Estimates for ideal, clean interfaces

Within ML-estimated r2SCAN+rVV10, trigonal Ta₂C (0001) deposited on cubic Na₂Se (110) (remark: this method failed a lab check: work of separation) is found to have a work of separation of 1.29 J m-2.

Within ML-estimated r2SCAN+rVV10, orthorhombic IrGe (011) deposited on monoclinic AlNbO₄ (201̄) (remark: this method failed a lab check: work of separation) is found to have a work of separation of 0.58 J m-2.

monoclinic TaSb₂ (101̄) deposited on cubic BeS (110) was studied in ML-estimated r2SCAN+rVV10 (remark: this method failed a lab check: work of separation), where its work of separation equals 0.24 J m-2.

Within ML-estimated r2SCAN+rVV10, hexagonal Ta₃AlC₂ (0001) deposited on c-BN (111)B (remark: this method failed a lab check: work of separation) is found to have a work of separation of 3.22 J m-2.